Learned estimates of DFT results (not simulated directly)

| Crystal | Symmetry | Theory | Effective mass of electrons [m0] |
|---|---|---|---|
| Rh₂(SeO₃)₂(SeO₄) | P2₁ | ML-r2SCAN+rVV10 | 2.36 |
| Ac₄N₂Se₂S | C2/m | ML-r2SCAN+rVV10 | 0.61 |
| BaMgS₂ | P-4m2 | ML-r2SCAN+rVV10, without spin-orbit coupling, over all directions | 0.45 |
| AgScGa2O8·2H2O | P-1 | ML-r2SCAN | 9.3 |
| C₂₀H₁₈Br₄Cl₂I₂N₂O₂ | P-1 | ML-r2SCAN+rVV10 | 5.1 |
| CsTlCoBr₄ | C2/m | ML-r2SCAN+U+rVV10 | 22.6 |
| KWVO6 | P312 | ML-r2SCAN | 3.0 |
| sodium hexafluoroarsenate | P-31c | ML-r2SCAN | 0.96 |